Approximate values: calculated results with some random noise added.

Within the approximate r²SCAN approximation, the vacancy–solute binding energy (positive values indicate attraction) for vacancy-assisted diffusion of substitutional Si on Ni sites in cubic nickel (Fm-3m, fcc) takes the value about 0.14 eV.
As for vacancy-assisted diffusion of substitutional Zr on Al sites in cubic aluminum (Fm-3m, fcc), the vacancy–solute binding energy (positive values indicate attraction) with approximate r²SCAN comes out at about 0.20 eV.
Result for Au migration by the vacancy mechanism in Ir (Fm-3m, fcc, on Ir's site, paired with a vacancy of Ir), approximate r²SCAN level, vacancy–solute binding energy (positive values indicate attraction): 0.3 eV.
If you need the vacancy–solute binding energy (positive values indicate attraction) for vacancy-assisted diffusion of substitutional Ti on Au sites in cubic gold (Fm-3m, fcc), approximate r²SCAN gives 0.08 eV.
Within approximate r²SCAN, the vacancy–solute binding energy (positive values indicate attraction) for Ti migration by the vacancy mechanism in Ni (Fm-3m, fcc, on Ni's site, paired with a vacancy of Ni) comes to about 0.1 eV.
What does approximate r²SCAN give for the vacancy–solute binding energy (positive values indicate attraction) of Mg migration by the vacancy mechanism in Al (Fm-3m, fcc, on Al's site, paired with a vacancy of Al)? 0.07 eV.
Here the vacancy–solute binding energy (positive values indicate attraction) for vacancy-assisted diffusion of substitutional W on Cu sites in cubic copper (Fm-3m, fcc) is given by approximate r²SCAN as about -0.02 eV.
Evaluating the vacancy–solute binding energy (positive values indicate attraction) for Au migration by the vacancy mechanism in Mo (Im-3m, bcc, on Mo's site, paired with a vacancy of Mo) with approximate r²SCAN gives about 0.76 eV.
We consider vacancy-assisted diffusion of substitutional Mg on Nb sites in cubic niobium metal (Im-3m, bcc), for which the approximate r²SCAN vacancy–solute binding energy (positive values indicate attraction) is 0.31 eV.
Note that the approximate r²SCAN vacancy–solute binding energy (positive values indicate attraction) for vacancy-assisted diffusion of substitutional vanadium on Al sites in cubic aluminum (Fm-3m, fcc) is 0.12 eV.
What does approximate r²SCAN give for the vacancy–solute binding energy (positive values indicate attraction) of Re migration by the vacancy mechanism in Cu (Fm-3m, fcc, on Cu's site, paired with a vacancy of Cu) (remark: The lowest form has the vacancy as far from the guest as the definition allows, so they may repel, and be kept together only by the definition)? 0.06 eV.
Approximate r²SCAN predicts the vacancy–solute binding energy (positive values indicate attraction) for vacancy-assisted diffusion of substitutional Ag on Ir sites in cubic iridium (Fm-3m, fcc) to be 0.17 eV.
The vacancy–solute binding energy (positive values indicate attraction) that approximate r²SCAN assigns to vacancy-assisted diffusion of substitutional vanadium on W sites in cubic tungsten (Im-3m, bcc) is 0.0 eV.
The vacancy–solute binding energy (positive values indicate attraction) obtained with approximate r²SCAN for vacancy-assisted diffusion of substitutional Nb on Au sites in cubic gold (Fm-3m, fcc) is 0.09 eV.
The vacancy–solute binding energy (positive values indicate attraction) for vacancy-assisted diffusion of substitutional W on Mo sites in cubic molybdenum (Im-3m, bcc), according to approximate r²SCAN, is 0.02 eV.
